Rough figures, taken from calculations and perturbed at random

Formula & Space group & System & Theory & Remark & Result \\
\hline
α-quartz SiO2 & P3221 & Al on Si's site next to interstitial Cu & approximate DFT-HSE06 & the host may rearrange around Al_Si–Cu_i(-2) & transition level (0/2-) above Ev 6.52 eV \\
alpha-Al2O3 & No. 167 & Zn atom occupying an Al lattice site & approximate DFT-HSE06 & - & acceptor level (0/-) above Ev 1.01 eV \\
hafnon (HfSiO4) & - & H–N complex (H_i–N_O) & approximate DFT-HSE06 & N_O–H_i(+6) may not be converged; the host may rearrange around N_O–H_i(+6) & transition level (6+/2+) above Ev 0.25 eV \\
wurtzite AlN & No. 186 & N vacancy & approximate DFT-HSE06 & - & double donor level (2+/+) above Ev 1.23 eV \\
Si-I & - & Fe in an interstitial position & approximate DFT-HSE06 & - & donor level (+/0) above Ev 0.72 eV \\
bixbyite In2O3 & Ia-3 & C on O's site next to Ga on In's site & approximate DFT-HSE06 & - & transition level (4+/3+) above Ev 2.11 eV \\
4H-SiC & No. 186 & Mg–As complex (Mg_Si–As_Si) & approximate DFT-HSE06 & - & donor level (+/0) above Ev 0.15 eV \\
baddeleyite (ZrO2) & - & Nb–Mg complex (Nb_Zr–Mg_Zr) & approximate DFT-HSE06 & the host may rearrange around Mg_Zr–Nb_Zr(+2); the host may rearrange around Mg_Zr–Nb_Zr(+1) & double donor level (2+/+) above Ev 0.94 eV \\
wurtzite GaN & P63mc & Si on Ga's site next to Sn on Ga's site & approximate DFT-HSE06 & at or just beyond a band edge in HSE06 & transition level (2+/0) above Ev 3.35 eV \\
HfZrO4 & Pc & interstitial O next to interstitial O, an ordered alloy & approximate DFT-HSE06 & the host may rearrange around O_i–O_i(+4); O_i–O_i(+4) may not be converged & transition level (4+/2+) above Ev 0.77 eV \\
m-HfO2 & - & Ta–C complex (Ta_Hf–C_O) & approximate DFT-HSE06 & - & transition level (4+/3+) above Ev 1.79 eV \\
zircon (ZrSiO4) & - & F–F complex (F_O–F_O) & approximate DFT-HSE06 & F_O–F_O(0) has rearranged away from the named sites; the host may rearrange around F_O–F_O(0); the host may rearrange around F_O–F_O(-1) & acceptor level (0/-) above Ev 6.41 eV \\
sphalerite ZnSe & - & vacancy–Cl complex (V_Zn–Cl_Se) & approximate DFT-HSE06 & the host may rearrange around Cl_Se–v_Zn(+1) & transition level (+/-) above Ev 0.35 eV \\
C-type Y2O3 & - & Zn atom occupying an Y lattice site & approximate DFT-HSE06 & the host may rearrange around Zn_Y(+1) & donor level (+/0) above Ev 0.64 eV \\
hexagonal La2O3 & P-3m1 & O vacancy & approximate DFT-HSE06 & - & donor level (+/0) above Ev 4.68 eV \\
fluorite CaF2 & - & O–Na complex (O_F–Na_Ca) & approximate DFT-HSE06 & the host may rearrange around Na_Ca–O_F(0) & acceptor level (0/-) above Ev 2.53 eV \\